{"formula": "Ir₂Zn₅", "sg": "R-3m", "xc": "ML-r2SCAN meta-GGA", "permittivity at 633 nm (ε1)": -4}
{"formula": "Pt₂Ga₂O₇", "sg": "Fd-3m", "case": "temperature: 300 K", "xc": "ML-r2SCAN meta-GGA", "tunnelling percent of conductivity": 5}
{"formula": "SrMg₂Cu₂", "sg": "C2/m", "xc": "ML-r2SCAN meta-GGA", "interband ε2 (2 eV)": 8}
{"formula": "CaPd₂Sb₂", "sg": "P4/nmm", "xc": "ML-r2SCAN meta-GGA", "elastic constant (C33) [GPa]": 117}